ML-r2SCAN+rVV10 and HSE06 predicts that TcHfCs4Br12 (P21, #4) has a high-frequency dielectric constant of 3.3.
ML-HSE06 gives Pb4Zr3HfO12 (Cm) a high-frequency dielectric constant of 5.2.
ML-r2SCAN predicts that PtNiTeO6 (P312, #149) has an ε_elec from r2SCAN of 5.6.
ML-HSE06 predicts that Rb2CsFeF6 (I4/m) has a high-frequency dielectric constant of 2.2.
ML-HSE06 gives NiLiF3 (Pnma, #62) a high-frequency dielectric constant of 2.3.
ML-r2SCAN gives KRbH2PdF8 (Pm) an ε_elec from r2SCAN of 2.2.
ML-HSE06 gives InBe2PN4 (I-42m, #121) a high-frequency dielectric constant of 4.8.
ML-r2SCANh predicts that ZnBeSi2As4 (I-4, #82) has a high-frequency dielectric constant of 10.
ML-r2SCAN gives glaserite K3NaS2O8 a high-frequency dielectric constant of 2.3.
ML-HSE06 predicts that CaCdS2 (I-42d, #122) has a high-frequency dielectric constant of 4.1.
ML-r2SCAN gives Ba11P10 (Immm, #71) a high-frequency dielectric constant of 8.
ML-r2SCAN predicts that K2RuONBr5 (Pnma) has a high-frequency dielectric constant of 3.5.